Surrogate-model predictions

Compound  Functional  Remark  Work of separation [J m-2]
Pnma NiGe(011) on P63mc ZnO(10-10)  ML-r²SCAN+rVV10  this method failed a lab check: work of separation  1.9
P63/mcm Sc5Si3(10-10) on P-3m1 PtSe2(0001)  ML-r²SCAN+rVV10  -  1.9
I4/m Nb5Se4(100) on Pm-3n V3Sb(110)  ML-r²SCAN+rVV10  -  3.2
ScAl3(100) on Pt2Si(101)  ML-r²SCAN+rVV10  -  3.2
TaSi2(10-10) on Si(111)  ML-r²SCAN+rVV10  this method failed a lab check: work of separation  3
MgAu(111) on Ca2V2O7(100)  ML-r²SCAN+rVV10  this method failed a lab check: work of separation  1.3
Pm-3m BaSnO3(110) on P63/mmc CaIn2P2(10-10)  ML-r²SCAN+rVV10  -  0.8
TiSb2(110) on Ni3S2(01-12)  ML-r²SCAN+rVV10  -  2.4